Estimates, from a fitted model

For each compound: ML-estimated fundamental band gap [eV]; ML-estimated coefficient of thermal expansion [10⁻⁶ K⁻¹]
Sr$_{3.8}$Pb$_{0.2}$OBr$_6$ is 4.8, 26.8
Mg$_{1.9}$Cd$_{0.1}$Sn is 0.37, 18.0
Sr2Ti4O9F2 (C2/m) is 3.2, 10.6
RbGeBa$_3$O$_7$ is 3.8, 18.4
Cd$_3$As$_{0.25}$P$_{0.75}$Se$_4$I is 2.3, 15.4
CrP$_{0.95}$V$_{0.05}$O$_4$ is 3.1, 6.7
Ba$_6$Ca$_6$Tl$_5$Cr$_9$O$_{29}$ is 1.9, 11.7
CsHgLaTe$_3$ is 1.9, 21.3
Rb$_4$HgP$_2$ is 1.4, 30.1
Ba$_2$CuBr$_2$O$_2$ is 2.0, 20.0
CrBr2.55Cl0.45 (R-3) is 1.6, 23.4
ZrTe$_{0.05}$SeS$_{0.95}$ is 1.2, 13.0
Li$_4$Ca(LaO$_3$)$_2$ is 5.3, 15.7
Sr3AlSe4Cl is 3.6, 16.8
Sr$_2$PdS$_4$ is 1.2, 15.4
Gd$_{0.94}$V$_{0.06}$MnO$_3$ is 1.3, 8.9
Bi$_{1.75}$Sb$_{0.25}$Te$_{2.65}$Se$_{0.35}$ is 0.22, 15.9
NaCoTe2O6 is 3.1, 18.6
Hg0.9Mn0.1Te (F-43m) is 0.40, 6.9
Li2EuGeSe4 is 2.2, 16.0
PdPr2O3F2 is 1.7, 11.8
Mg$_{0.36}$Mn$_{0.64}$O is 4.2, 11.6
CdSbGaS (R3m) is 1.1, 7.1
Li2Zn(GeSe3)2 is 2.3, 11.6
Cs3Bi0.8As1.2Br9 is 2.4, 35.5
CsSc$_2$InTe$_5$ is 1.0, 17.3
CrFe(AlO$_3$)$_2$ is 2.1, 7.6
GaP$_{0.6}$Sb$_{0.4}$ is 1.5, 5.9
CaCu2GeS4 is 2.5, 10.8
Co2.7Ni0.3O4 is 1.4, 9.4
BBrO (P21/c) is 6.2, 26.1
CoAsS$_4$ is 1.6, 14.3